Surrogate-model predictions

{"compound": "B4 ZnO", "system": "V_Zn-Li_i pair", "method": "ML-estimated HSE06", "remark": "shallow levels aren't counted", "energy of the +1/0 transition above the valence band top [eV]": 0.08}